Machine-learning estimates, not calculations

{"compound": "rutile GeO2", "space_group": "P42/mnm", "system": "Se on the O sublattice as a nearest neighbour of the Ga_Ge substitutional defect", "method": "ML-predicted HSE06", "remark": "shallow levels aren't counted", "charge transition level (+5/+4) below the conduction band minimum [eV]": 3.68}
{"compound": "diamond cubic Si", "space_group": "Fd-3m", "system": "Au on Si's site next to interstitial N", "method": "ML-HSE06", "remark": "shallow levels aren't counted", "0/-1 level below the conduction band minimum [eV]": 0.41}
{"compound": "β-Si3N4", "system": "Ga atom occupying a N site beside C at a Si site", "method": "ML-estimated HSE06", "remark": "shallow levels aren't counted", "energy of the +2/+1 transition below the conduction band bottom [eV]": 4.14}
{"compound": "Hf0.5Zr0.5O2 in hafnia's polar orthorhombic form, with Hf and Zr in alternate (001) planes", "system": "first-neighbour pair formed by I at a site normally held by O and the C-on-Zr substitution", "method": "estimated HSE06", "remark": "shallow levels aren't counted", "energy of the -3/-5 transition below the conduction band bottom [eV]": 0.39}
{"compound": "wurtzite GaN", "space_group": "P63mc", "system": "Mn atom at an interstitial site beside substitutional Hf on the Ga sublattice", "method": "estimated HSE06", "remark": "shallow levels aren't counted", "CBM-referenced depth of ε(+3/+2) [eV]": 2.17}
{"compound": "wurtzite AlN", "space_group": "P63mc", "system": "In_Al-S_N complex", "method": "ML-HSE06", "remark": "shallow levels aren't counted", "distance of the 0/-1 level below the conduction band [eV]": 0.1}
{"compound": "α-quartz SiO2", "system": "niobium at a silicon site beside an Ag_Si substitution", "method": "ML-predicted HSE06", "remark": "shallow levels aren't counted", "charge transition level (0/-1) below the conduction band minimum [eV]": 5.11}
{"compound": "zinc-blende GaAs", "system": "first-neighbour pair formed by an interstitial K atom and the As vacancy", "method": "ML-estimated HSE06", "remark": "shallow levels aren't counted", "ε(+2/0) measured down from the conduction band edge [eV]": 0.83}
{"compound": "α-Al2O3", "space_group": "R-3c", "system": "Mg_Al substitutional defect next to Ni at an interstitial site", "method": "ML-HSE06", "remark": "shallow levels aren't counted", "+1/0 transition level relative to the CBM (downward) [eV]": 4.79}